formula; symmetry; theory; result
monoclinic Ti-V compound Ti₅V₂₃; Cm; ML-r²SCAN, quasi-harmonic to first order; average linear CTE at 300 K (r2SCAN) 8.0 ×10⁻⁶ K⁻¹
ZnAg4F12; C2/m; ML-r²SCAN+U; modulus of rigidity 17.8 GPa